Estimates from a network trained on simulations (not simulated directly)

ML-r2SCAN+rVV10 with HSE06 band edges run on BaBr2(001) (Pnma)/ZrSiO4(110) (I41/amd) heterojunction finished: valence offset (film less substrate) = 2.03 eV
ML-r2SCAN+rVV10 with HSE06 band edges run on F-43m GaSb(100) on Pnnm RuAs2(101) finished: valence offset (film less substrate) = 0.26 eV